| Formula | Space group | System | Method | Ionization potential [eV] |
|---|---|---|---|---|
| PBiOS₂ | C2/m | (100) face | ML-r²SCAN+D4 | 5.47 |
| CsZnS₃ | P1̄ | (1̄11) face | ML-r²SCAN+rVV10 | 4.57 |
| CoTaO₃ | C2/m | (111̄) face | ML-r²SCAN+U+rVV10 | 5.34 |
| RbMnNpO₆ | P312 | (0001) face | ML-r²SCAN | 3.99 |
| Ba₃ThS₇ | Imm2 | (010) face | ML-r²SCAN+rVV10 | 4.95 |
| Ti₂SnO₅ | P2₁ | (100) face | ML-r²SCAN+rVV10 | 5.44 |
| NaTlRuF₆ | P312 | (101̄2) face | ML-r²SCAN+D4 | 5.77 |
| NiSc₂O₄ | Fd3̄m | (211) face | ML-r²SCAN+U+rVV10 | 4.92 |
| NaAuSc₂O₄ | Pbcm | (110) face | ML-r²SCAN+rVV10 | 4.71 |
| V₂O₂F₃ | P1̄ | (100) face | ML-r²SCAN | 5.97 |
| Ag₃Sn₃As₃Se₄S₈ | P2₁ | (102) face | ML-r²SCAN | 5.62 |
| K₃Be₂SbO₆ | C2/m | (101̄) face | ML-r²SCAN | 3.86 |